Compound; Symmetry; System; Functional; Remark; Result
orthorhombic Ta3N5(001)/monoclinic InNbO4(010); -; -; ML-r2SCAN+rVV10; this method failed a lab check; separation work 1.8 J/m^2
ZrSi2 (10-10); P6222; -; ML-DFT-r2SCAN; -; work function Φ 3.5 eV
FeC6; P6/mmm; -; ML-r2SCAN+rVV10, quasi-harmonic to first order; -; r²SCAN orientation-averaged coefficient of linear thermal expansion at 300 K 6 ppm/°C
InGaAs (In fraction 0.125)/In0.5Al0.375Ga0.125As heterojunction, strained to GaAs (001); -; -; ML-HSE06 + spin-orbit coupling; this method failed a lab check; band offset CBM(In0.5Al0.375Ga0.125As) − CBM(In0.125Ga0.875As) 0.1 eV
Si0.35Sc0.28Y0.23La0.14O1.2N0.32 glass; -; -; an ML model of a learned potential; -; volumetric mass density 4.3 g/cm^3
La2Sc2Ag3Ru2; P-3m1; -; ML-DFT-r2SCAN; -; intraband plasma frequency 3.3 eV
Cs2XeF6 (1 0 0); Cmce; -; ML-DFT-r2SCAN; -; valence band maximum below the vacuum level 6.3 eV
Ho2Ag2Rh3; C2/m; -; ML-DFT-r2SCAN; -; bulk elastic modulus 125 GPa
In0.125Ga0.875N/ZnO on Al0.75Ga0.25N(10−10); -; -; ML-HSE06 + spin-orbit coupling; this method failed a lab check; band offset VBM(In0.125Ga0.875N) − VBM(ZnO) 0.1 eV
Se38Ge35Si20Te7 glass; -; -; ML-r2SCAN+rVV10; a learned potential made the glass; volumetric mass density 4.3 g/cm^3
InUF6; P-31m; -; ML-r2SCAN+U; -; electron effective mass 38 m_0
ZrZnNiAl; P-1; -; ML-DFT-r2SCAN; -; G 66 GPa
α-Ga2O3(0001) contacted by TaSn2; -; -; ML-r2SCAN with HSE06 band edges; this method failed a lab check; Φ_Bn 1.1 eV
C15F14P2OS; P-1; -; ML-r2SCAN+rVV10; -; m_h 10 m_0
diamond(100) contacted by NbAl3; -; -; ML-DFT-r2SCAN; -; interface energy 4.1 J/m^2
Al; P63/mmc; dilute Ru solute; ML-DFT-r2SCAN; -; solution enthalpy referenced to the pure solute element -1.8 eV
C15H18N2O4Te; P-1; -; ML-r2SCAN+rVV10; -; electron effective mass 6 m_0
monolayer ZrNCl on NiSi2(111); -; -; ML-r2SCAN+rVV10 with HSE06 band edges; this method failed a lab check; Φ_Bn 0.2 eV
ZnIn2Se2S2; P1; point defect Li_Zn; ML-r2SCAN+rVV10 with HSE06 band edges; further charges may be stable; (0/-1) thermodynamic transition level above the valence band edge 0.3 eV
Th3ZnSn3; C2/m; -; ML-DFT-r2SCAN; -; predicted energy band gap 0.0 eV
Na2DyTcO6; P21/c; -; ML-DFT-r2SCAN; -; ΔH_f -2.2 eV atom⁻¹
AgSn7 (1 1 1); Fm-3m; -; ML-RPBE; -; DFT (RPBE) adsorption energy for H* 0.5 eV
CuZn(110)/orthorhombic perovskite-structured NaTaO3(001) interface; -; -; ML-r2SCAN+rVV10; this method failed a lab check; ideal work of separation (W_sep) 0.7 J/m^2
ZnO-WO3-GeO2-In2O3 glass (molar ratio 42.9:27.2:25.1:4.7); -; -; ML-r2SCAN+rVV10; a learned potential made the glass; Young's modulus 62 GPa
Ti2Al4C5; R-3m; Al and Ti on each other's sites, charge: 0; ML-DFT-r2SCAN; -; total energy change on exchanging the positions of two nearby atoms 1.9 eV
Tl2GeS4; P21/c; -; ML-r2SCAN+rVV10; -; predicted energy band gap 2.2 eV
orthorhombic Ca3AsN(100)/cubic TlCl(110) heterostructure, fit 2; -; -; ML-r2SCAN+rVV10 with HSE06 band edges; -; band offset VBM(Ca3AsN) − VBM(TlCl) 2.1 eV
amorphous Ge43As23Te34; -; -; ML-r2SCAN+D3; a learned potential made the glass; per-atom formation energy 0.1 eV atom⁻¹
F-43m BN(100) on Cmc21 Bi2SiO5(100), fit 3; -; -; ML-r2SCAN+rVV10; this method failed a lab check; separation work 3.7 J/m^2
film of a-Si0.8Ga0.2O1.38N0.35 on GaN; -; -; ML-r2SCAN with hybrid band edges; "a learned potential made the glass; this method failed a lab check"; band offset CBM(Si0.8Ga0.2O1.38N0.35) − CBM(GaN) 2.9 eV
Ni(CrO)2(PO4)2; P21/c; -; ML-DFT-HSE06; -; high-frequency relative permittivity 4.4
SrMg2AsN; P4/mmm; -; ML-DFT-r2SCAN; -; m_h 0.4 m_0